Compound	Symmetry	System	Theory	Remark	Result
SrCu₃Zr₄O₁₂	Im-3	-	ML-r2SCAN	-	CBM effective mass 5.2 m₀
Ca₂Ni(BO₃)₂	C2/m	-	ML-r²SCAN+U	without LO-TO splitting	maximum zone-center phonon frequency (no LO-TO splitting) 1306 1/cm
bilayer TaNi2SSe	-	-	ML-r²SCAN+rVV10	this method failed a lab check	work of separation W_sep 0.368 J/m^2
indium orthophosphate	Cmcm	Fᵢ center, at the chemical potential limit most favorable to the defect	ML-r²SCAN with HSE06 band edges	further charges may be stable	energy of defect formation with the Fermi level at the gap centre 2.18 eV
O₃H₁₀NI	P2₁/m	-	ML-r²SCAN+rVV10	-	CBM effective mass 0.45 m₀
Y₄CuO₇	C2/m	-	ML-r²SCAN, quasi-harmonic to first order	-	average linear CTE at 300 K (r2SCAN) 9.6 ×10⁻⁶ K⁻¹
monolayer GaS on Zn(10-10)	-	-	ML-r²SCAN+rVV10 with HSE06 band edges	this method failed a lab check	φ_Bn 0.74 eV
NbCl4	I41/amd	(112) surface, from the bulk band edges	ML-r²SCAN+rVV10	-	ionisation energy 6.43 eV
SrGeS3	R-3	S vacancy	ML-DD-RSH-CAM	further charges may be stable	donor level (0/+) above E_v 1.81 eV
YRh₂Ge	I4/mmm	Rh–Y antisite pair, charge: 0	ML-r2SCAN	-	energy required to interchange two atoms on nearby lattice sites 2.85 eV
GeB₄O₇	Pmn2₁	-	ML-r2SCAN	without LO-TO splitting	maximum zone-center phonon frequency (no LO-TO splitting) 1276 1/cm
KNbO₃–BiScO₃ heterointerface (substrate: LaInO₃(001))	-	-	an ML model of a dielectric-dependent hybrid with spin–orbit coupling	this method failed a lab check	valence-band edge of KNbO₃ above that of BiScO₃ -0.29 eV
InₓGa₁₋ₓP (x = 0.5)–AlₓGa₁₋ₓAs (x = 0.4375) heterointerface (substrate: ZnS₀.₀₆₂₅Se₀.₉₃₇₅(001))	-	-	ML-HSE06 with spin–orbit coupling	this method failed a lab check	valence-band edge of In₀.₅Ga₀.₅P above that of Al₀.₄₃₇₅Ga₀.₅₆₂₅As -0.25 eV
amorphous Hf₀.₉Sc₀.₁O₁.₆₇As₀.₁₉–GaN interface	-	-	ML-r²SCAN with hybrid band edges	a learned potential made the glass; this method failed a lab check	conduction-band offset ΔE_c (Hf₀.₉Sc₀.₁O₁.₆₇As₀.₁₉ relative to GaN) 1.54 eV
Zn₀.₆₈₇₅Mg₀.₃₁₂₅S₀.₁₈₇₅Se₀.₈₁₂₅–ZnS₁₋ₓSeₓ (x = 0.4375) heterointerface (substrate: In₀.₀₆₂₅Ga₀.₉₃₇₅As(001))	-	-	ML-HSE06 with spin–orbit coupling	this method failed a lab check	valence-band edge of Zn₀.₆₈₇₅Mg₀.₃₁₂₅S₀.₁₈₇₅Se₀.₈₁₂₅ above that of ZnS₀.₅₆₂₅Se₀.₄₃₇₅ -0.16 eV
V₄MoIr₅	P4/mmm	-	ML-r2SCAN	-	modulus of rigidity 148 GPa
1L-ZrS₃ contacted by Nb(100)	-	-	ML-r²SCAN+rVV10	-	work of adhesion W_adh for rigid separation 6.47 J/m^2
Ca₂BeSbP	P2₁/m	-	ML-HSE06	-	predicted bandgap 0.94 eV
LiHo4Ir4	Pnma	-	ML-r2SCAN	-	formation energy -0.82 eV atom⁻¹
Sc₂TiTaVS	P4/nmm	-	ML-r2SCAN	-	formation energy -0.65 eV atom⁻¹
Ni(001) on top of Sr-terminated SrVO₃(001) (cubic perovskite structure)	-	-	ML-r²SCAN+rVV10	this method failed a lab check	W_sep 1.36 J/m^2
CdTe/CdSe on CdTe(001)	-	-	ML-HSE06 with spin–orbit coupling	this method failed a lab check	valence-band edge of CdTe above that of CdSe 0.42 eV
Hg₀.₅Zn₀.₃₇₅Mg₀.₁₂₅S–AlP heterointerface (substrate: Ge(110))	-	-	ML-HSE06 with spin–orbit coupling	this method failed a lab check	valence-band edge of Hg₀.₅Zn₀.₃₇₅Mg₀.₁₂₅S above that of AlP -0.36 eV
O(N₃)₂	Fddd	V_N center	ML-DD-RSH-CAM	further charges may be stable	acceptor ionization energy (−/0) 5.53 eV